Output of a DFT surrogate for real and hypothetical materials (not first-principles results):

Task: estimate the ML-r2SCAN+rVV10 with HSE06 band edges result for P21/m HfS3(001) on Fm-3m Li2S(110), fit 2.
Answer: VBO (HfS3 − Li2S) -0.68 eV

Q: What does ML-r2SCAN+rVV10 with HSE06 band edges give for a film of TiO2(112) [I4_1/amd] on K2SnCl6(110)?
A: The VBO (TiO2 − K2SnCl6) is 0.15 eV.